Estimated by a model fitted to DFT

* cuprite Cu2O, migration of the Sb interstitial, +3 charge state: ML-predicted DFT (r2SCAN) migration barrier 0.97 eV
* corundum Al2O3, migration of the I interstitial, +1 charge state: surrogate hybrid DFT (HSE06) migration barrier 1.68 eV
* α-quartz GeO2, migration of the P interstitial, +3 charge state: surrogate DFT (r2SCAN) migration barrier 1.55 eV
* TiO2 (space group I41/amd), Ta migration by the interstitial mechanism, anatase, charge +3: estimated hybrid DFT (HSE06) migration barrier 1.54 eV
* zinc-blende GaAs, migration of the Ta interstitial, +5 charge state: ML-estimated DFT (r2SCAN) migration barrier 2.6 eV
* β-Ga2O3, migration of the La_{Ga}–Va_{Ga} pair, -3 charge state: ML-DFT (r2SCAN) migration barrier 2.24 eV
* diamond-cubic Ge, migration of the Te interstitial, +2 charge state: ML-predicted DFT (r2SCAN) migration barrier 1.33 eV
* tetragonal ZrO2, migration of the Ga_{O}–Va_{O} pair, +1 charge state: ML-estimated hybrid DFT (HSE06) migration barrier 2.46 eV
* C54 TiSi2, migration of the Zr_{Si}–Va_{Si} pair: ML-predicted DFT (r2SCAN) migration barrier 1.56 eV
* fluorite-type CaF2, migration of the Ga interstitial, +3 charge state: ML-predicted hybrid DFT (HSE06) migration barrier 1.89 eV
* SiO2 (space group P3221), Bi migration by the interstitial mechanism, α-quartz, charge +1: ML-estimated hybrid DFT (HSE06) migration barrier 0.61 eV
* orthorhombic Si2N2O, migration of the Te interstitial, +2 charge state: estimated hybrid DFT (HSE06) migration barrier 1.02 eV
* rutile SnO2, migration of the Ti interstitial, +1 charge state: ML-DFT (r2SCAN) migration barrier 1.02 eV
* zinc-blende ZnTe, migration of the As interstitial, -1 charge state: ML-predicted DFT (r2SCAN) migration barrier 0.69 eV
* 3C-SiC, migration of the Ta interstitial, +2 charge state: ML-estimated hybrid DFT (HSE06) migration barrier 1.92 eV
* garnet Y3Al5O12, migration of the Cl interstitial, +3 charge state: ML-hybrid DFT (HSE06) migration barrier 1.65 eV
* zinc-blende ZnSe, migration of the F_{Se}–Va_{Se} pair, -1 charge state: ML-predicted DFT (r2SCAN) migration barrier 2.31 eV
* zinc-blende CdTe, migration of the Si interstitial, +1 charge state: ML-predicted hybrid DFT (HSE06) migration barrier 0.73 eV
* bixbyite Y2O3, migration of the W interstitial, +3 charge state: ML-DFT (r2SCAN) migration barrier 2.3 eV
* rock-salt MgO, migration of the Ti_{Mg}–Va_{Mg} pair, -1 charge state: ML-predicted DFT (r2SCAN) migration barrier 2.7 eV
* Pt (space group Fm-3m), H migration by the vacancy mechanism, fcc, on Pt's site, paired with a vacancy of Pt: estimated DFT (r2SCAN) migration barrier 0.6 eV
* AlN (space group P63mc), Si migration by the interstitial mechanism, wurtzite, charge +2: ML-estimated DFT (r2SCAN) migration barrier 1.37 eV
* diamond-cubic C, migration of the Zn interstitial, +2 charge state: ML-estimated DFT (r2SCAN) migration barrier 1.3 eV
* BN (space group P63/mmc), Cl migration by the vacancy mechanism, hexagonal, on N's site, paired with a vacancy of N, charge +3: ML-predicted hybrid DFT (HSE06) migration barrier 4.31 eV
* fluorite-type NiSi2, migration of the H interstitial: ML-DFT (r2SCAN) migration barrier 0.41 eV
* bulk 2H-WS2, migration of the Be interstitial, +2 charge state: ML-hybrid DFT (HSE06) migration barrier 0.73 eV